Throughout this document, values are a machine-learned model's estimates of what the named functional would produce, not calculations or measurements. Some random noise has been added.

Note on an extra Zr atom between lattice sites placed at the ZrH (relaxed from COD 1540981)-on-Si(110) interface (remark: an idealized interface): interfacial segregation energy with surrogate r2SCAN is -2.32 eV.
According to surrogate r2SCAN, the interface segregation energy for an interface between HfSi2 and Ge(110) containing the B interstitial (remark: an idealized interface) equals about -3.1 eV.
Surrogate r2SCAN puts the best-site segregation energy (interface minus semiconductor interior) for the N_Si substitutional defect at the interface that Si(110) forms with V3Si (remark: an idealized interface) at about -1.6 eV.
As for the Ag adatom paired with the S_Mo substitutional defect at nearest-neighbour distance in monolayer MoTe2 (remark: all defects neutral), the binding energy with surrogate HSE06 comes out at 1.56 eV.
For a system consisting of an interface holding a sheet density of 9.5e14 F atoms per cm² between W(110) and SiO2(111) (α-cristobalite structure) (remark: not checked against measurements), the surrogate r2SCAN relaxed work of adhesion is about 0.19 J/m².
Question: For substitutional Se on the O site adjacent to substitutional Mg on the Hf site in HfSiO4 (I41/amd), what is the binding energy (cost of moving the two defects far apart, all species neutral) in surrogate HSE06? Answer: about 2.33 eV.
